Estimates from a network trained on simulations (not simulated directly)

Calculations on glassy Zn$_{0.37}$Al$_{0.35}$Ga$_{0.28}$O$_{1.32}$ with ML-DFT-r2SCAN (remark: a learned potential made the glass) yield a static relative permittivity of 10.5.
With ML-r²SCAN+rVV10, we obtain for Ca3InPS7 (space group Pnma) an electron band mass of 0.93 m_0.
With ML-HSE06 + spin-orbit coupling, we obtain for the Si$_{0.875}$Ge$_{0.03125}$Sn$_{0.09375}$–Si$_{1-x}$Sn$_x$ (x = 0.03125) heterointerface grown on Si(001) (remark: this method failed a lab check) a valence band step from Si$_{0.96875}$Sn$_{0.03125}$ to Si$_{0.875}$Ge$_{0.03125}$Sn$_{0.09375}$ of 0.29 eV.
Calculations on the SrHfO$_3$–K$_x$Na$_{1-x}$TaO$_3$ (x = 0.5) heterointerface grown on Ba$_{0.5}$Sr$_{0.5}$TiO$_3$(001) with an ML model of a dielectric-dependent hybrid + spin-orbit coupling (remark: this method failed a lab check) yield a valence band step from K$_{0.5}$Na$_{0.5}$TaO$_3$ to SrHfO$_3$ of -0.20 eV.
Calculations on SrAlGeN3 (space group I4) with ML-DD-r²SCANH with spin-orbit coupling yield a predicted electronic band gap of 4.88 eV.
Calculations on a Sn interstitial in Sr$_2$Sn (space group Pnma, No. 62) with ML-DD-RSH-CAM (remark: further charges may be stable) yield a (0/−) CTL above the VBM of 0.42 eV.
Calculations on glassy Te$_{0.32}$Mg$_{0.26}$Sb$_{0.23}$As$_{0.19}$ with ML-r²SCAN+rVV10 (remark: a learned potential made the glass) yield a formation energy per atom (E$_{form}$) of -0.35 eV per atom.
Calculations on the (2 2 $\bar{1}$) surface plane of ordered Hf$_{0.5}$Zr$_{0.5}$Au (space group Cm, No. 8) with ML-DFT-r2SCAN yield a surface energy per unit area of 1.59 J m⁻².
With ML-DFT-r2SCAN, we obtain for the (10$\bar{1}$0) surface plane of CaTi$_{12}$B$_6$N$_6$S$_6$ (space group P$\bar{6}$2m, No. 189) an E$_{vac}$ − E$_F$ of 3.81 eV.
With ML-DFT-PBEsol, we obtain for Li$_4$PaS$_5$ (space group I4/m, No. 87) a predicted electronic band gap of 0.00 eV.
Calculations on Cu and Fe on each other's sites in FeCu$_2$Al$_4$ (space group I4/mmm, No. 139) (charge: 0) with ML-DFT-r2SCAN yield a ΔE for site exchange of a nearby atom pair of 0.23 eV.
Calculations on glassy zirconium hafnium titanium aluminum oxynitride (Zr$_{0.54}$Hf$_{0.24}$Ti$_{0.12}$Al$_{0.1}$O$_{1.232}$N$_{0.479}$) with ML-r²SCAN+rVV10 (remark: a learned potential made the glass) yield a formation energy per atom (E$_{form}$) of -3.02 eV per atom.
With ML-r²SCAN+rVV10, we obtain for amorphous Al40Li36Si24 oxide (remark: a learned potential made the glass) a formation energy per atom (E$_{form}$) of -2.94 eV per atom.
With ML-DFT-r2SCAN, we obtain for Ge(SeO$_3$)$_2$ (space group P6$_3$/mmc, No. 194) a bulk modulus B$_0$ of 54 GPa.
With ML-r²SCAN+rVV10 with HSE06 band edges, we obtain for Ge substituting for Sb in SbPS$_4$ (antimony thiophosphate) (space group P$\bar{1}$, No. 2) (growth conditions giving the lowest defect formation energy) (remark: further charges may be stable) a ΔH$_f$ (E$_F$ = E$_{VBM}$ + E$_g$/2) of 0.56 eV.
With ML-DFT-HSE06, we obtain for Si3B2O9 (space group P63/m) a predicted electronic band gap of 7.74 eV.